Estimates for ideal, clean interfaces

When CuInSe₂(103) grown on CuAlSe₂(103) is calculated with estimated r2SCAN+rVV10, the work of separation is 1.32 J/m^2.
We ran estimated r2SCAN+rVV10 on KMgH₃(100) grown on Sr₂Ta₂O₇(010) and found that its work of separation is 0.41 J/m^2.
When PbF₂(111) grown on cubic CdSe(111)A is calculated with estimated r2SCAN+rVV10, the work of separation is 0.66 J/m^2.
When Co₂FeAl(110) grown on V₃Si(110) is calculated with estimated r2SCAN+rVV10, the work of separation is 4.51 J/m^2.
When BaAg₂(011) grown on TaO₂(100) is calculated with estimated r2SCAN+rVV10, the work of separation is 1.1 J/m^2.
We ran estimated r2SCAN+rVV10 on TaP(101) grown on Cu(100) and found that its work of separation is 3.19 J/m^2.
When P4/mmm TaRu(110) on Pnma IrGe(011) is calculated with estimated r2SCAN+rVV10, the work of separation is 4.25 J/m^2.
When Pt₂Ge(112̄1) grown on Al(111) is calculated with estimated r2SCAN+rVV10, the work of separation is 3.39 J/m^2.
When Ti₂O(0001) grown on Cu₂ZnGeS₄(001) is calculated with estimated r2SCAN+rVV10 (remark: this method failed a lab check: work of separation), the work of separation is 3.46 J/m^2.
When Al(001)/Ti-terminated 312 MAX-structured Ti₃SiC₂(0001) is calculated with estimated r2SCAN+rVV10 (remark: this method has passed no lab check, and failed one on pairs that react), the work of separation is 4 J/m^2.
We ran estimated r2SCAN+rVV10 on TbTe(100) grown on BaO(100) (remark: this method failed a lab check: work of separation) and found that its work of separation is 0.46 J/m^2.
When ThP(100) grown on Zr₅Ge₃(101̄0) is calculated with estimated r2SCAN+rVV10, the work of separation is 2.56 J/m^2.
We ran estimated r2SCAN+rVV10 on Fm-3m Rh(110) on Pm-3m Ba3SnO(110) and found that its work of separation is 2.1 J/m^2.
We ran estimated r2SCAN+rVV10 on YRh₂(110) grown on MgSiN₂(010) (remark: this method failed a lab check: work of separation) and found that its work of separation is 2.07 J/m^2.
When V₃Ge(111) grown on Hf(101̄1) is calculated with estimated r2SCAN+rVV10, the work of separation is 4.11 J/m^2.
When Pnma Ir2Si(001) on Pnna GeAsSe(001) is calculated with estimated r2SCAN+rVV10 (remark: this method failed a lab check: work of separation), the work of separation is 1.02 J/m^2.